At the ML-r²SCAN+rVV10 level, BL AcCuSb<sub>2</sub>Se<sub>6</sub> (remark: this method failed a lab check) shows a W<sub>sep</sub> of 0.346 J/m². According to ML-r²SCAN+U, PdZnMgF<sub>7</sub> (P2<sub>1</sub>/c) has an estimated band gap E<sub>g</sub> of 1.12 eV. At the ML-r²SCAN+rVV10 level, amorphous In<sub>0.78</sub>Ga<sub>0.11</sub>Al<sub>0.11</sub>O<sub>1.5</sub> (remark: a learned potential made the glass) shows an energy of formation ΔE<sub>f</sub> of -1.96 eV atom⁻¹. At the ML-r²SCAN level, the (1 3 0) surface plane of Cs<sub>3</sub>SeCl (Cmcm) shows a surface energy per unit area of 0.14 J/m². At the ML model of a dielectric-dependent hybrid with spin–orbit coupling level, the β-Ga<sub>1.25</sub>Al<sub>0.75</sub>O<sub>3</sub>/β-In<sub>0.25</sub>Al<sub>0.75</sub>GaO<sub>3</sub> interface, (010) orientation, at the in-plane lattice constant of β-Al<sub>1.5</sub>In<sub>0.5</sub>O<sub>3</sub> (remark: this method failed a lab check) shows a band offset CBM(β-Al<sub>0.75</sub>In<sub>0.25</sub>GaO<sub>3</sub>) − CBM(β-Al<sub>0.75</sub>Ga<sub>1.25</sub>O<sub>3</sub>) of -0.27 eV. According to ML-r²SCAN+rVV10, BL VBrTe<sub>4</sub> (remark: this method failed a lab check) has a W<sub>sep</sub> of 0.307 J/m². At the ML-r²SCAN level, SrLaGa3GePd4 (P1) shows an intraband plasma frequency of 3.79 eV. At the ML-r²SCAN level, Sr<sub>2</sub>(CN<sub>2</sub>)BrF (Cm) shows an estimated band gap E<sub>g</sub> of 4.53 eV. According to ML-r²SCAN, the (1 1 0) surface plane of ordered Mg<sub>0.5</sub>Hg<sub>0.5</sub>SiAs<sub>2</sub> (I-4) has a surface energy per unit area of 0.64 J/m². According to ML-r²SCAN, amorphous Ni58W35Ca7 (remark: a learned potential made the glass) has an energy of formation ΔE<sub>f</sub> of 0.18 eV atom⁻¹. At the ML-r²SCAN level, Hf6Al14Co36Ni3 (P-6m2) shows an estimated band gap E<sub>g</sub> of 0.00 eV. According to ML-r²SCAN, Si2Te3 (C2) has an average electron effective mass of 0.70 m0. At the ML-r²SCAN level, MoCrP<sub>2</sub> (Imm2) shows a ρ(300 K) of 48 μΩ-cm. According to ML-r²SCAN, a-SiO<sub>2</sub> with a Cd<sub>3</sub>Pb overlayer (remark: a learned potential made the glass; this method failed a lab check) has an EWF of 3.94 eV. At the ML-HSE level, the (0 1 0) surface plane of ABW-type LiZnPO<sub>4</sub>·H<sub>2</sub>O (from the bulk band edges) shows an ionization potential of 8.27 eV. At the ML-r²SCAN level, Ho6Ga8Co9Cu (Cm) (remark: 4f levels left out) shows an estimated band gap E<sub>g</sub> of 0.00 eV. According to ML-r²SCAN+rVV10, amorphous Ta<sub>2</sub>O<sub>5</sub>-ZnO (40 mol% ZnO, balance Ta<sub>2</sub>O<sub>5</sub>) (remark: a learned potential made the glass) has an energy of formation ΔE<sub>f</sub> of -2.80 eV atom⁻¹. At the ML-r²SCAN+U level, Ca<sub>2</sub>YWO<sub>6</sub> (P-1) shows a formation energy from the elements of -3.15 eV atom⁻¹. According to ML-HSE06 with spin–orbit coupling, the In<sub>0.625</sub>Al<sub>0.1875</sub>Ga<sub>0.1875</sub>As/Ga<sub>0.75</sub>In<sub>0.25</sub>As interface, (001) orientation, at the in-plane lattice constant of In<sub>0.5625</sub>Al<sub>0.4375</sub>As (remark: this method failed a lab check) has a band offset VBM(In<sub>0.625</sub>Al<sub>0.1875</sub>Ga<sub>0.1875</sub>As) − VBM(In<sub>0.25</sub>Ga<sub>0.75</sub>As) of -0.19 eV. At the ML-r²SCAN level, Tm<sub>2</sub>AgAsS<sub>5</sub> (Cmc2<sub>1</sub>) shows a hole eff. mass of 0.68 m0. At the ML-r²SCAN level, Ba<sub>24</sub>MnSi<sub>7</sub>O<sub>40</sub> (I-4m2) shows a high-frequency dielectric constant ε<sub>∞</sub> of 3.58. At the ML-r²SCAN level, NbAs<sub>2</sub>S<sub>6</sub>F<sub>3</sub> (P-1) shows an electronic contribution to the dielectric constant from r2SCAN of 4.70. At the ML-HSE level, NaGa<sub>5</sub>I<sub>6</sub> (C2/m) shows an estimated band gap E<sub>g</sub> of 2.10 eV. At the ML-r²SCAN+U level, PaTiTlV2O10 (P-1) (remark: without LO-TO splitting) shows a maximum zone-center phonon frequency (no LO-TO splitting) of 984 1/cm.